Surrogate-model predictions

Within ML-r2SCAN+rVV10, I4/mmm Cs2HgO2(110) on R-3m Bi2Te3(0001) is found to have a work of separation W<sub>sep</sub> of 0.26 J m⁻². hexagonal Ti<sub>2</sub>GaC (10-10) grown on cubic InAs (110) was studied in ML-r2SCAN+rVV10 (remark: this method failed a lab check: work of separation), where its work of separation W<sub>sep</sub> equals 1.23 J m⁻². Within ML-r2SCAN+rVV10, orthorhombic Nb<sub>5</sub>B<sub>6</sub> (010) grown on orthorhombic Ba<sub>2</sub>ZnBi<sub>2</sub> (010) (remark: this method failed a lab check: work of separation) is found to have a work of separation W<sub>sep</sub> of 1.59 J m⁻². Within ML-r2SCAN+rVV10, Im-3m V(110) on P6/mmm Li3N(11-20) (remark: this method failed a lab check: work of separation) is found to have a work of separation W<sub>sep</sub> of 2.89 J m⁻². Within ML-r2SCAN+rVV10, P6/mmm YCo5(0001) on Pn-3m Cu2O(110) (remark: this method failed a lab check: work of separation) is found to have a work of separation W<sub>sep</sub> of 2.43 J m⁻². Within ML-r2SCAN+rVV10, Im-3m Li(100) on Fm-3m YN(100) (remark: this method failed a lab check: work of separation) is found to have a work of separation W<sub>sep</sub> of 1.31 J m⁻². Within ML-r2SCAN+rVV10, β′-NbRu (110) grown on tetragonal Sn (110) is found to have a work of separation W<sub>sep</sub> of 2.99 J m⁻². Within ML-r2SCAN+rVV10, tetragonal TiAl (110) grown on orthorhombic TaNi<sub>3</sub> (001) is found to have a work of separation W<sub>sep</sub> of 4.07 J m⁻². Within ML-r2SCAN+rVV10, bcc V (100) grown on tetragonal Mo<sub>3</sub>B<sub>2</sub> (201) is found to have a work of separation W<sub>sep</sub> of 4.66 J m⁻². cubic ScAuSn (110) grown on hexagonal LiO (10-12) was studied in ML-r2SCAN+rVV10, where its work of separation W<sub>sep</sub> equals 4.03 J m⁻². tetragonal ZrH<sub>2</sub> (101) grown on cubic CoAl (110) was studied in ML-r2SCAN+rVV10, where its work of separation W<sub>sep</sub> equals 2.71 J m⁻². C2/c Ta6S(10-1) on Fd-3m LaNi2(110) was studied in ML-r2SCAN+rVV10, where its work of separation W<sub>sep</sub> equals 3.56 J m⁻². B2 TiTc (100) grown on trigonal TiSe<sub>2</sub> (0001) was studied in ML-r2SCAN+rVV10, where its work of separation W<sub>sep</sub> equals 2.21 J m⁻². Within ML-r2SCAN+rVV10, R-3c LaCuO3(11-20) on Ia-3 Ho2O3(110) (remark: this method failed a lab check: work of separation) is found to have a work of separation W<sub>sep</sub> of 1.76 J m⁻². Within ML-r2SCAN+rVV10, orthorhombic ScAlN<sub>2</sub> (010) [wurtzite (10-10)] grown on orthorhombic FeP<sub>2</sub> (010) is found to have a work of separation W<sub>sep</sub> of 2.38 J m⁻². hexagonal Mg (10-10) grown on orthorhombic PtSi (100) was studied in ML-r2SCAN+rVV10, where its work of separation W<sub>sep</sub> equals 2.41 J m⁻².